1. Cd₀.₈₇₅Mg₀.₁₂₅S₀.₉₃₇₅Te₀.₀₆₂₅/Al₀.₉₃₇₅Ga₀.₀₆₂₅As heterojunction, coherently strained to (001)-oriented Hg₀.₄₃₇₅Cd₀.₅₆₂₅S: ML-HSE06 + spin-orbit coupling (remark: this method failed a lab check) CBO (second layer − the first layer) 0.66 eV
2. AlSb/In0.875Al0.125As0.1875P0.8125 on Al0.125Ga0.875Sb(001): ML-HSE06 + spin-orbit coupling (remark: this method failed a lab check) CBO (second layer − the first layer) -0.92 eV
3. In₀.₉₃₇₅Ga₀.₀₆₂₅As/AlAs₀.₂₅Sb₀.₇₅ heterojunction, coherently strained to (001)-oriented AlAs₀.₅₆₂₅Sb₀.₄₃₇₅: ML-HSE06 + spin-orbit coupling (remark: this method failed a lab check) CBO (second layer − the first layer) 1.06 eV
4. AlAs₀.₅Sb₀.₅/GaAs₀.₃₇₅Sb₀.₆₂₅ heterojunction, coherently strained to (110)-oriented InP: ML-HSE06 + spin-orbit coupling (remark: this method failed a lab check) CBO (second layer − the first layer) -0.24 eV
5. Si₀.₀₉₃₇₅Ge₀.₉₀₆₂₅/Al₀.₅₆₂₅Ga₀.₄₃₇₅As₀.₆₂₅P₀.₃₇₅ heterojunction, coherently strained to (001)-oriented Al₀.₉₃₇₅Ga₀.₀₆₂₅As: ML-HSE06 + spin-orbit coupling (remark: this method failed a lab check) CBO (second layer − the first layer) 0.07 eV
6. In₀.₃₁₂₅Al₀.₅₆₂₅Ga₀.₁₂₅P/AlAs₀.₈₁₂₅Sb₀.₁₈₇₅ heterojunction, coherently strained to (001)-oriented GaAs: ML-HSE06 + spin-orbit coupling (remark: this method failed a lab check) CBO (second layer − the first layer) 0.04 eV
7. Ge0.875Sn0.125/Si0.75Ge0.25 on Si0.5Ge0.5(110): ML-HSE06 + spin-orbit coupling (remark: this method failed a lab check) CBO (second layer − the first layer) 0.06 eV
8. Zn0.875Cd0.125Se/Ge on InP(110): ML-HSE06 + spin-orbit coupling (remark: this method failed a lab check) CBO (second layer − the first layer) -0.31 eV
9. Si₀.₀₉₃₇₅Ge₀.₉₀₆₂₅/MgS heterojunction, coherently strained to (110)-oriented GaAs: ML-HSE06 + spin-orbit coupling (remark: this method failed a lab check) CBO (second layer − the first layer) 0.52 eV
10. MgS₀.₄₃₇₅Se₀.₅Te₀.₀₆₂₅/ZnS heterojunction, coherently strained to (001)-oriented Zn₀.₀₆₂₅Cd₀.₉₃₇₅S: ML-HSE06 + spin-orbit coupling (remark: this method failed a lab check) CBO (second layer − the first layer) -0.48 eV
11. Si0.90625Ge0.09375/Si0.4375Ge0.5625 on Si0.75Ge0.25(001): ML-HSE06 + spin-orbit coupling (remark: this method failed a lab check) CBO (second layer − the first layer) 0.29 eV
12. MgSe/InP heterojunction, coherently strained to (001)-oriented GaAs₀.₁₂₅Sb₀.₈₇₅: ML-HSE06 + spin-orbit coupling (remark: this method failed a lab check) CBO (second layer − the first layer) -0.88 eV
13. AlAs0.4375P0.5625/Al0.8125Ga0.1875As0.125Sb0.875 on GaAs(110): ML-HSE06 + spin-orbit coupling (remark: this method failed a lab check) CBO (second layer − the first layer) -0.09 eV
14. In₀.₁₂₅Al₀.₃₁₂₅Ga₀.₅₆₂₅As/GaAs₀.₈₁₂₅Sb₀.₁₈₇₅ heterojunction, coherently strained to (001)-oriented In₀.₃₇₅Al₀.₆₂₅As: ML-HSE06 + spin-orbit coupling (remark: this method failed a lab check) CBO (second layer − the first layer) -0.19 eV
15. Ge/In0.3125Ga0.6875As on InP(001): ML-HSE06 + spin-orbit coupling (remark: this method failed a lab check) CBO (second layer − the first layer) -0.09 eV
16. Zn₀.₈₇₅Mg₀.₁₂₅Se₀.₂₅Te₀.₇₅/Al₀.₆₂₅Ga₀.₃₇₅As₀.₃₁₂₅Sb₀.₆₈₇₅ heterojunction, coherently strained to (001)-oriented GaSb: ML-HSE06 + spin-orbit coupling (remark: this method failed a lab check) CBO (second layer − the first layer) 0.03 eV
17. GaAs/In₀.₉₃₇₅Al₀.₀₆₂₅P heterojunction, coherently strained to (001)-oriented In₀.₁₂₅Al₀.₈₇₅As: ML-HSE06 + spin-orbit coupling (remark: this method failed a lab check) CBO (second layer − the first layer) 0.01 eV
18. Al₀.₇₅Ga₀.₂₅P/In₀.₄₃₇₅Ga₀.₅₆₂₅P heterojunction, coherently strained to (001)-oriented InP: ML-HSE06 + spin-orbit coupling (remark: this method failed a lab check) CBO (second layer − the first layer) 0.19 eV
19. InSb/In₀.₈₇₅Al₀.₁₂₅Sb heterojunction, coherently strained to (110)-oriented GaSb: ML-HSE06 + spin-orbit coupling (remark: this method failed a lab check) CBO (second layer − the first layer) 0.13 eV
20. GaAs₀.₁₂₅Sb₀.₈₇₅/In₀.₉₃₇₅Ga₀.₀₆₂₅As heterojunction, coherently strained to (001)-oriented InP₀.₅₆₂₅Sb₀.₄₃₇₅: ML-HSE06 + spin-orbit coupling (remark: this method failed a lab check) CBO (second layer − the first layer) -0.68 eV
21. In₀.₇₅Ga₀.₂₅As/GaAs₀.₈₇₅Sb₀.₁₂₅ heterojunction, coherently strained to (001)-oriented AlAs₀.₂₅Sb₀.₇₅: ML-HSE06 + spin-orbit coupling (remark: this method failed a lab check) CBO (second layer − the first layer) 0.21 eV
22. Si₀.₉₀₆₂₅Ge₀.₀₉₃₇₅/Si heterojunction, coherently strained to (001)-oriented Si₀.₇₅Ge₀.₂₅: ML-HSE06 + spin-orbit coupling (remark: this method failed a lab check) CBO (second layer − the first layer) -0.08 eV
23. InAs/In0.5625Al0.4375P on InAs(001): ML-HSE06 + spin-orbit coupling (remark: this method failed a lab check) CBO (second layer − the first layer) 0.84 eV
24. GaAs₀.₆₈₇₅Sb₀.₃₁₂₅/Al₀.₂₅Ga₀.₇₅As₀.₈₁₂₅Sb₀.₁₈₇₅ heterojunction, coherently strained to (110)-oriented In₀.₅₄Al₀.₄₆As: ML-HSE06 + spin-orbit coupling (remark: this method failed a lab check) CBO (second layer − the first layer) 0.11 eV
25. GaAs/In₀.₅Al₀.₅As heterojunction, coherently strained to (001)-oriented Al₀.₃₇₅Ga₀.₆₂₅As: ML-HSE06 + spin-orbit coupling (remark: this method failed a lab check) CBO (second layer − the first layer) 0.11 eV
26. InAs₀.₉₃₇₅Sb₀.₀₆₂₅/MgS₀.₅₆₂₅Te₀.₄₃₇₅ heterojunction, coherently strained to (001)-oriented InP₀.₈₁₂₅Sb₀.₁₈₇₅: ML-HSE06 + spin-orbit coupling (remark: this method failed a lab check) CBO (second layer − the first layer) 1.54 eV
27. GaAs/AlAs₀.₀₆₂₅Sb₀.₉₃₇₅ heterojunction, coherently strained to (001)-oriented In₀.₂₅Ga₀.₇₅Sb: ML-HSE06 + spin-orbit coupling (remark: this method failed a lab check) CBO (second layer − the first layer) 1.29 eV
28. GaAs/In₀.₂₅Ga₀.₇₅As₀.₃₁₂₅P₀.₆₈₇₅ heterojunction, coherently strained to (110)-oriented GaAs: ML-HSE06 + spin-orbit coupling (remark: this method failed a lab check) CBO (second layer − the first layer) 0.12 eV
29. In₀.₂₅Al₀.₀₆₂₅Ga₀.₆₈₇₅As/In₀.₈₇₅Ga₀.₁₂₅As₀.₆₂₅P₀.₃₇₅ heterojunction, coherently strained to (001)-oriented GaAs: ML-HSE06 + spin-orbit coupling (remark: this method failed a lab check) CBO (second layer − the first layer) -0.23 eV
30. Al₀.₀₆₂₅Ga₀.₉₃₇₅Sb/Al₀.₁₈₇₅Ga₀.₈₁₂₅Sb heterojunction, coherently strained to (001)-oriented AlAs₀.₇₅Sb₀.₂₅: ML-HSE06 + spin-orbit coupling (remark: this method failed a lab check) CBO (second layer − the first layer) 0.00 eV
31. Hg₀.₅Zn₀.₅S₀.₀₆₂₅Se₀.₄₃₇₅Te₀.₅/CdS₀.₄₃₇₅Se₀.₅₆₂₅ heterojunction, coherently strained to (001)-oriented Zn₀.₇₅Cd₀.₂₅Se: ML-HSE06 + spin-orbit coupling (remark: this method failed a lab check) CBO (second layer − the first layer) -0.02 eV
32. AlAs/In₀.₈₁₂₅Al₀.₁₈₇₅As heterojunction, coherently strained to (001)-oriented In₀.₈₇₅Ga₀.₁₂₅As₀.₈₁₂₅P₀.₁₈₇₅: ML-HSE06 + spin-orbit coupling (remark: this method failed a lab check) CBO (second layer − the first layer) -0.54 eV